Machine-learning estimates, not calculations

formula  symmetry  system  method  remark  result
CuAu-I ordered GaInAs2  P-4m2  Sn_Ga-Cl_i, an ordered alloy  estimated HSE06  -  pairing energy (EF at midgap, energy cost of separating the pair) 0.23 eV
alpha-quartz SiO2  P3221  Sn_Si-V_Si  ML-HSE06  shallow levels aren't counted  E_CBM - E(−4/−2) 2.06 eV
zinc blende SiGe  -  Ni_Ge-S_Si, an ordered alloy  ML-HSE06  shallow levels aren't counted  E(0/+1) - E_VBM 0.08 eV
GaN  -  P_N-Sn_Ga  ML-predicted HSE06  -  pairing energy ((P_N–Sn_Ga)^• formed from P_N^× + Sn_Ga^•, energy cost of separating the pair) -0.06 eV
α-Al2O3  R-3c  Hf_Al-Fe_i  ML-estimated HSE06  shallow levels aren't counted  E(0/+1) - E_VBM 6.46 eV
h-BN  P63/mmc  Ge_B-Li_i  ML-estimated HSE06  -  pairing energy ((Ge_B–Li_i)^• formed from Ge_B^× + Li_i^•, energy cost of separating the pair) 0.61 eV
Si  -  Te_Si-Co_i  ML-HSE06  -  pairing energy (EF at midgap, energy cost of separating the pair) -0.15 eV
fluorite CaF2  -  P_F-Se_F  ML-estimated HSE06  -  pairing energy (neutral pair from neutral constituents, energy cost of separating the pair) 2.76 eV
ZnSe  -  Al diffusing interstitially, neutral  ML-r2SCAN  -  migration barrier 0.99 eV
2H-WS2  P63/mmc  Nb_W-Sc_W  estimated HSE06  shallow levels aren't counted  E(−3/−2) - E_VBM 1.11 eV
beta-Ga2O3  C2/m  Ge_Ga-Ta_Ga  surrogate HSE06  -  pairing energy (neutral pair from neutral constituents, energy cost of separating the pair) 0.04 eV
AlN  -  Mg_Al-Mn_Al  estimated HSE06  -  pairing energy ((Mg_Al–Mn_Al)′ formed from Mg_Al′ + Mn_Al^×, energy cost of separating the pair) 0.16 eV
ferroelectric orthorhombic HfO2  -  As_O-F_O  ML-estimated HSE06  -  pairing energy ((As_O–F_O)′′ formed from As_O′ + F_O′, energy cost of separating the pair) 0.59 eV
beta-Si3N4  -  O_N-Sc_Si  ML-estimated HSE06  -  pairing energy ((O_N–Sc_Si)^× formed from O_N^• + Sc_Si′, energy cost of separating the pair) 1.61 eV
MgO  Fm-3m  K on Mg's site next to interstitial F  ML-predicted HSE06  shallow levels aren't counted  E(+1/+2) - E_VBM 0.17 eV
bixbyite Sc2O3  -  P_Sc-H_i  ML-HSE06  -  pairing energy ((P_Sc–H_i)^••• formed from P_Sc^•• + H_i^•, energy cost of separating the pair) 0.31 eV
ZnTe  -  Ga_Zn-Ta_Zn  ML-estimated HSE06  -  pairing energy ((Ga_Zn–Ta_Zn)^•• formed from Ga_Zn^• + Ta_Zn^•, energy cost of separating the pair) -0.15 eV
zircon-type ZrSiO4  -  Al diffusing interstitially, +1 charge state  estimated r2SCAN  -  migration barrier 1.24 eV
cuprite (Cu2O)  -  Ca_Cu-La_Cu  ML-estimated HSE06  -  pairing energy (EF at midgap, energy cost of separating the pair) -0.24 eV
4H-SiC  P63mc  Bi on Si's site next to Ga on C's site  ML-estimated HSE06  -  pairing energy (EF at midgap, energy cost of separating the pair) 0.81 eV
alpha-quartz GeO2  -  S_O-Be_i  ML-predicted HSE06  -  pairing energy (neutral pair from neutral constituents, energy cost of separating the pair) 0.46 eV
TiO2  I41/amd  Br migration by the vacancy mechanism, anatase, on O's site, paired with a vacancy of O, charge +3  estimated r2SCAN  -  migration barrier 1.96 eV
GaP  -  C_Ga-Na_i  ML-HSE06  shallow levels aren't counted  E(0/+2) - E_VBM 1.07 eV
Ge  -  vacancy-mediated vanadium diffusion on the Ge sublattice, -2 charge state  ML-r2SCAN  -  migration barrier 1.1 eV
WSe2  P63/mmc  Ti migration by the interstitial mechanism, bulk 2H, charge 0  ML-predicted HSE06  -  migration barrier 1.58 eV
cubic Y2O3  -  Fe_i-Y_i  ML-estimated HSE06  -  pairing energy ((Fe_i–Y_i)′ formed from Fe_i^× + Y_i′, energy cost of separating the pair) 0.71 eV
ZnGaInO4  P2/m  Mn_In-Sn_Ga, an ordered alloy  ML-HSE06  -  pairing energy (neutral pair from neutral constituents, energy cost of separating the pair) 0.05 eV
ZnS  F-43m  Pt migration by the interstitial mechanism, zinc-blende, charge 0  surrogate r2SCAN  -  migration barrier 0.83 eV
monoclinic ZrO2  P21/c  C_O-Li_i  surrogate HSE06  shallow levels aren't counted  E(+5/+7) - E_VBM 2.31 eV
ZnO  -  Re_Zn-Be_i  ML-estimated HSE06  shallow levels aren't counted  E(+1/+2) - E_VBM 2.17 eV
antiferrodistortive TiSrO3  -  F_O-N_O  surrogate HSE06  -  pairing energy ((F_O–N_O)^× formed from F_O^• + N_O′, energy cost of separating the pair) -0.04 eV
C  Fd-3m  Be_C-Cu_i  estimated HSE06  -  pairing energy (neutral pair from neutral constituents, energy cost of separating the pair) 5.54 eV